ML-r2SCAN+U gives U2(C2O4)F6·2H2O (C2/c) a K0 of 52 GPa. ML-r²SCAN predicts that Ca6Zn7As2P14 (P21) has a K0 of 64 GPa. ML-r²SCAN gives Zn5In2Ag5 (Pm-3n) a K0 of 86 GPa. ML-r²SCAN predicts that RaZnF4 (I41/a) has a K0 of 54 GPa.